Surrogate-model predictions

[ML-estimated HSE06] hexagonal boron nitride, defect pair of a silver substitutional on boron and an iron interstitial defect: association energy ((Ag_B–Fe_i)[1+] formed from Ag_B[0] + Fe_i[1+], > 0 is attractive) = 3.09 eV
[estimated HSE06] monoclinic ZrO2 (P21/c), K on Zr's site next to a vacancy of O: association energy ((K_Zr–V_O)[2-] formed from K_Zr[3-] + V_O[1+], > 0 is attractive) = 1.71 eV
[ML-estimated HSE06] cubic carbon (Fd-3m, cubic), defect pair of substitutional indium and substitutional sulfur (remark: shallow levels aren't counted): (0/1-) CTL above the VBM = 4.26 eV
[ML-predicted HSE06] theta-aluminum(III) oxide, defect pair of a rhenium substitutional on aluminum and a sulfur substitutional on oxygen (remark: shallow levels aren't counted): (1+/0) CTL above the VBM = 3.89 eV
[estimated HSE06] wurtzite gallium mononitride, defect pair of a scandium substitutional on gallium and a titanium substitutional on gallium: association energy (p-type limit, EF = Ev, > 0 is attractive) = 0.13 eV
[estimated HSE06] 4H-carborundum (P63mc, hexagonal), defect pair of a sodium interstitial defect and an oxygen interstitial defect: association energy ((Na_i–O_i)[1+] formed from Na_i[1+] + O_i[0], > 0 is attractive) = 0.73 eV
[ML-HSE06] α-quartz silicon(IV) oxide, defect pair of a carbon substitutional on oxygen and a lithium interstitial defect: association energy (EF = Ev + Eg/2, > 0 is attractive) = 0.57 eV
[estimated HSE06] monoclinic hafnium(IV) oxide (P21/c, monoclinic), defect pair of a copper interstitial defect and a vanadium interstitial defect: association energy ((Cu_i–vanadium_i)[1-] formed from Cu_i[1-] + vanadium_i[0], > 0 is attractive) = 0.79 eV